Properties predicted by machine learning (not simulated directly)

Formula	Space group	Case	Functional	Remark	Result
AlₓGa₁₋ₓSb (x = 0.9375)/InSb heterostructure, strained to In₀.₇₅Ga₀.₂₅Sb (001)	-	-	ML-HSE06 + spin-orbit coupling	this method failed a lab check	VBM of Al₀.₉₃₇₅Ga₀.₀₆₂₅Sb relative to InSb -0.3 eV
a-SiO₂/a-HfO₂ heterostructure with a ternary oxide interlayer of 75 cation% P and 25 cation% Ti	-	-	ML-r²SCAN	a learned potential made the glass; this method failed a lab check; the HfO2 is largely crystalline	shift in threshold voltage -0.42 V
Sr2CaTiO5	Ima2	-	ML-r2SCAN+U, with HSE06's ε∞	-	static dielectric constant κ 26
CrGeNbO₆	P4₂nm	at a temperature of 300 K	ML-r2SCAN+U	-	isotopically pure lattice thermal conductivity 14 W/m·K
In2AsP	I-42d	O on As's site, in the growth that favours it most	ML-r2SCAN+rVV10 with HSE06 band edges	further charges may be stable	E_form (EF at midgap) 1.5 eV
fcc Ge	-	Rh in dilute solid solution	ML-r²SCAN	-	solution enthalpy referenced to the pure solute element -0.5 eV
H₇C₁₂S₃N₁₁	Pmna	-	ML-r²SCAN	-	shear modulus G 4.8 GPa
Sb (0001) deposited on AlF₃ (11−20)	-	-	ML-r2SCAN+rVV10 with HSE06 band edges	-	barrier height ΦBn 1.6 eV
VOBr₂ in bilayer form	-	-	ML-r2SCAN+rVV10	this method failed a lab check	work of separation 0.24 J m-2
Ta₇Hf₉Ca₁₆O₄₁N₇	P1	-	ML-r²SCAN	-	bulk modulus B0 164 GPa
a-Si₁₇As₁₄Te₅₄Se₁₅	-	-	ML-r²SCAN	a learned potential made the glass	total dielectric constant (electronic + ionic) 15
CdHg₂MgTe₄	I-42m	Li replacing Hg (Li_Hg)	ML-r2SCAN+rVV10 with HSE06 band edges	further charges may be stable	(0/-) charge transition level above the VBM 0.0 eV
amorphous Hf60Zr35La5 oxide	-	-	ML-r²SCAN	a learned potential made the glass	total dielectric constant (electronic + ionic) 21
amorphous ZrO₂ with a LaSr overlayer, with 7 O/nm² at the interface	-	-	ML-r²SCAN	a learned potential made the glass	W_sep (unrelaxed) 3.6 J m-2
PbO₂	I4/mcm	(213) surface	ML-r2SCAN+rVV10	-	E_surf 0.9 J m-2
KIn2F7	Immm	-	ML-r²SCAN	without LO-TO splitting	highest-frequency Γ mode without LO–TO splitting 576 cm^-1
Mo₂ZnMgN₄	P2₁/c	La replacing Zn (La_Zn)	ML-r2SCAN with HSE06 band edges	further charges may be stable	(+/0) charge transition level above the VBM 1.0 eV
GeBrF	Pna21	Br vacancy	ML-HSE06	further charges may be stable	(+/0) charge transition level above the VBM 2.4 eV
NaV(PO4)F	Pna21	-	ML-r2SCAN+U	-	bulk modulus B0 84 GPa
Y4Cu2Ag5	P2/m	-	ML-r²SCAN	-	plasma frequency ωp 3.7 eV
ScSbS4	Cmcm	Sc vacancy	ML-HSE06	further charges may be stable	(0/-) charge transition level above the VBM 0.7 eV
Ag₄MgY₅	P4/mmm	-	ML-r²SCAN	-	bulk modulus B0 63 GPa
ZnP₂	P4₃2₁2	-	ML-r2SCAN, quasi-harmonic to first order	-	direction-averaged linear expansion coefficient αL(300 K) computed with the r2SCAN functional 6 ×10⁻⁶ K⁻¹
Co₃Sc₂Si₅	Ibam	(010) surface	ML-r²SCAN	-	E_surf 1.6 J m-2